* Ba2GdTaO6 (space group P21/c, No. 14): ML-r2SCAN shifted to the HSE06 gap birefringence at 589 nm 0.006
* Rb2VCdPtCl9 (space group P21/c): ML-r2SCAN+U+rVV10 shifted to the HSE06 gap birefringence at 589 nm 0.12
* TiVO4 (space group I41md): ML-r2SCAN+U shifted to the HSE06 gap birefringence at 589 nm 0.07
* CaZnAs2O7 (space group P3, No. 143): ML-r2SCAN shifted to the HSE06 gap birefringence at 589 nm 0.03
* AgIn3P2Se2 (space group P-4m2, No. 115): ML-r2SCAN+rVV10 shifted to the HSE06 gap birefringence at 589 nm 0.10
* NF3·HF (space group P-1, No. 2): ML-r2SCAN+rVV10 shifted to the HSE06 gap birefringence at 589 nm 0.07
* Ba3BeI6Cl2 (space group Ibam): ML-r2SCAN+rVV10 shifted to the HSE06 gap birefringence at 589 nm 0.03
* NaTlIn2Se4 (space group R-3m, No. 166): ML-r2SCAN shifted to the HSE06 gap+SOC birefringence at 589 nm 0.3
* MgTi2O5 (space group C2, No. 5): ML-r2SCAN shifted to the HSE06 gap birefringence at 589 nm 0.07
* RbTaNb2O8 (space group Cmmm, No. 65): ML-r2SCAN+rVV10 shifted to the HSE06 gap birefringence at 589 nm 0.17
* GdScS2Cl2 (space group Pmm2, No. 25): ML-r2SCAN+rVV10 shifted to the HSE06 gap birefringence at 589 nm 0.24
* BaPtS2 (space group Pmna, No. 53): ML-r2SCAN shifted to the HSE06 gap birefringence at 589 nm 0.6